Within an ML model of the study of a defect (r2SCAN, against HSE06's band edges, with one trapped carrier's self-interaction removed), Rb vacancy in Rb2GeSe3O12 in R-3m (remark: further charges may be stable) is found to have a defect formation energy at mid-gap under the most favorable growth conditions of 1.9 eV.
A dilute Rh solute in Nb in Im-3m was studied in ML-r2SCAN meta-GGA, where its heat of solution with respect to the pure elemental solute equals -1.4 eV.
the ScGa/InAlAs2(110) interface was studied in ML-r2SCAN meta-GGA, where its areal energy density of the interface equals -0.4 J m⁻².
Within ML-r2SCAN+rVV10 with HSE06 band edges, aluminum substituting for magnesium (Al_{Mg}) in Mg2BrCl3 in R-3m (remark: further charges may be stable) is found to have an E(+1/0) - E_VBM of 4.9 eV.
Within ML-r2SCAN meta-GGA, CdLuAsSe in P63mc is found to have an enthalpy of formation of -1.2 eV/atom.
intermetallic V3Rh in I4/mmm was studied in ML-r2SCAN meta-GGA, where its plasma energy equals 4.1 eV.
Within ML-r2SCAN+rVV10, a (010)-oriented surface of strontium mercury telluride (SrHgTe2) in Pca21 is found to have an ionization potential (IP) of 5.6 eV.
Within ML-r2SCAN and r2SCAN+rVV10, K2PtSb2 in Cmcm is found to have a high-frequency dielectric constant ε_∞ of 11.
A (001)-oriented surface of zirconium titanium oxide (Zr2TiO6) in P21/c (from the bulk band edges) was studied in ML-r2SCAN meta-GGA, where its ionization potential (IP) equals 7.6 eV.
a-GaTaON (35.8 at.% Ga, 4.9 at.% Ta, 46.3 at.% O and 13.1 at.% N) was studied in ML-r2SCAN meta-GGA (remark: a learned potential made the glass), where its predicted E_g (with band tails) equals 2.7 eV.
Within ML-r2SCAN+rVV10 with HSE06 band edges, I4/mmm BaO2(110) on C2/c BiVO4(11-1), fit 3 is found to have an E_v(BaO2) - E_v(BiVO4) of 0.8 eV.
PbClF (lead chlorofluoride) in P4/nmm was studied in ML-r2SCAN meta-GGA, where its static dielectric constant ε_0 equals 50.
Within ML-r2SCAN+rVV10, a-Se-Si-Ti-Sb (23 at.% Si, 23 at.% Ti and 20 at.% Sb, balance Se) (remark: a learned potential made the glass) is found to have a Young's modulus of 43 GPa.
lanthanum oxychloride (001) covered by CuPd(110) was studied in ML-r2SCAN+rVV10 with HSE06 band edges, where its n-type Schottky barrier equals 2.0 eV.
amorphous Zr53La26Si11Ti10 oxide was studied in ML-r2SCAN meta-GGA (remark: a learned potential made the glass), where its static dielectric constant equals 22.
Within an ML model of a dielectric-dependent hybrid + SOC, the Pb0.5Sr0.5ZrO3/LaY0.75Al0.25O3 heterojunction on a (001) PrScO3 substrate (remark: this method failed a lab check) is found to have an E_v(Sr0.5Pb0.5ZrO3) - E_v(LaAl0.25Y0.75O3) of 0.8 eV.